Neural-network predictions for materials that may not exist (not calculations)

La3Mg3GaCu3Ge2 (F-43m) by ML-r2SCAN => compression modulus 65 GPa
(331)-oriented CaPt2 surface (Fd-3m) by ML-r2SCAN+rVV10 => electron work function 3.51 eV
Tl4Ru4O13 (F-43m), Tl and Ru on each other's sites, charge: 0 by ML-r2SCAN => E_f (close antisite pair) 2.41 eV
CaNp2Mn2TlSe6 (P21/m), Bi_Se defect by ML-r2SCAN+rVV10 with HSE06 band edges (remark: further charges may be stable) => transition level ε(0/-1) measured from the VBM 0.53 eV
In0.375Al0.5625Ga0.0625P/AlAs on GaAs0.6875Sb0.3125(001) by ML-HSE06 + SOC (remark: this method failed a lab check) => CBO (AlAs − In0.375Al0.5625Ga0.0625P) 0.08 eV
iridium (Ir) (Fm-3m), dilute Ge solute by ML-r2SCAN => solution energy E_sol (elemental solute reference) 0.46 eV
cadmium diphosphide (CdP2) (I4122), Ge_P defect by ML-HSE06 (remark: further charges may be stable) => transition level ε(+1/0) measured from the VBM 0.23 eV
orthorhombic RbO(011) covered by orthorhombic ZnGeN2(010) by ML-r2SCAN+rVV10 (remark: this method failed a lab check) => interfacial work of separation 0.54 J/m²
Y2PtSe4 (P212121) by ML-HSE06 with spin-orbit coupling => predicted band gap Eg 1.40 eV
Cd8Ga8P8OS7 (P1), F_O defect by ML-DD-RSH-CAM (remark: further charges may be stable) => transition level ε(+1/0) measured from the VBM 2.06 eV
KPaCl6 (C2/c) by ML-HSE06 => predicted band gap Eg 4.21 eV
Hf0.8Sr0.2O1.1N0.47 on top of InGaAs2 by ML-r2SCAN with hybrid band edges (remark: a learned potential made the glass; this method failed a lab check) => electron barrier height 2.38 eV
amorphous GeSbS (atomic ratio Ge:Sb:S = 48:12:40) by ML-r2SCAN+rVV10 (remark: a learned potential made the glass) => E_form -0.08 eV per atom
CsZr2(AsO4)3 (R-3c) by ML-HSE06 => ion-clamped dielectric constant 2.90
amorphous La–Hf–O (18.6 at.% La, 17.9 at.% Hf and 63.6 at.% O) by ML-r2SCAN with HSE06's shift (remark: a learned potential made the glass; this method failed a lab check) => predicted Tauc gap 5.40 eV
amorphous Ti–Nb–O (24.4 at.% Ti, 7.7 at.% Nb and 67.9 at.% O) by ML-r2SCAN+rVV10 (remark: a learned potential made the glass) => mass density 4.13 g/cm3
ScPt5Sb (P4/mmm) by ML-r2SCAN => compression modulus 193 GPa
Be2Sc2Te5 (C2) by ML-r2SCAN+U => E_form -0.95 eV per atom
ZnH4N4O4 (C2/c) by ML-r2SCAN => electronic contribution to the dielectric constant from r2SCAN 2.57
NaBSe2 (R-3c) by ML-r2SCAN => ion-clamped dielectric constant 4.43
ordered K0.5Na0.5BaBO3 (C2/m), Na and B on each other's sites, charge: 0 by ML-r2SCAN => E_f (close antisite pair) 2.67 eV
MnNi2PtN (P4/mmm) by ML-r2SCAN => predicted band gap Eg 0.00 eV
(10-14)-oriented Cu3Ni surface (R-3m) by ML-r2SCAN => electron work function 4.74 eV
ordered Ba0.5Sr0.5HgSb (P-1) by ML-HSE06 => ion-clamped dielectric constant 16.3
Nb2MoOs (C2/m) by ML-r2SCAN => predicted band gap Eg 0.00 eV
Al2SiO4F2 (Pnma) by ML-r2SCAN => ion-clamped dielectric constant 2.55
Nb(110) on RuB2(210) (ruthenium diboride structure) by ML-r2SCAN+rVV10 (remark: this method failed a lab check) => interfacial work of separation 4.57 J/m²
ordered CdTe0.25Se0.25S0.5 (I-42m), v_Cd defect by ML-r2SCAN+rVV10 with HSE06 band edges (remark: further charges may be stable) => transition level ε(0/-1) measured from the VBM 0.78 eV
Hf2Au in contact with GaAs(001) by ML-r2SCAN with HSE06 band edges (remark: this method failed a lab check) => Schottky barrier Φn 0.43 eV
SrYAgS3 (Cmcm), Li_Sr defect by ML-r2SCAN+rVV10 with HSE06 band edges (remark: further charges may be stable) => transition level ε(0/-1) measured from the VBM 0.15 eV
(221)-oriented PrRh3C surface (Pm-3m) by ML-r2SCAN => surface energy σ 1.72 J/m²
amorphous Si–La–Mg–O (21.1 at.% Si, 9.6 at.% La, 6.3 at.% Mg and 63 at.% O) by ML-HSE06 (remark: a learned potential made the glass) => predicted band gap including tail states 5.72 eV